Note: every value here is a machine-learned estimate of the named method's result; none was calculated or measured. Some random noise has been added.

The value we adopt for the estimated r2SCAN best-site segregation energy (interface minus semiconductor interior) of the Pd_i defect at the plane of contact between NiSi (MnP type) and Ge(001) (remark: an idealized interface) is about -1.9 eV.
Entry for the F_O substitutional defect as a nearest neighbour of Ta substituting for Al in θ-Al2O3: estimated HSE06 neutral-pair binding energy (positive when the pair is more stable than its separate neutral parts) = -0.9 eV.
The estimated HSE06 functional places the binding energy (neutral pair relative to its separate neutral parts, positive if bound) for Se at a site normally held by As next to a single Li atom replacing Ga in GaAs at 2.18 eV.
The estimated HSE06 value of the neutral-pair binding energy (positive when the pair is more stable than its separate neutral parts) for Se on the O sublattice and a single Sb atom replacing O in adjacent positions in the In2O3 lattice is 0.1 eV.
The segregation energy per atom (most stable interface position minus a position inside the semiconductor) for the Mn interstitial where Li meets SiGe(001) (remark: an idealized interface), according to estimated r2SCAN, is -0.7 eV.
System: an interstitial Al atom at the interface of Si(111) with an overlayer of Zn (remark: an idealized interface); functional: estimated r2SCAN; dopant segregation energy (best interface site relative to the semiconductor interior, negative if the interface is preferred): -2.9 eV.
The estimated r2SCAN prediction for the work of separation of the Re(0001)/zircon-type YVO4(100) boundary decorated with F at an areal density of 13.5 nm^-2 (remark: not checked against measurements) is 0.1 J/m².
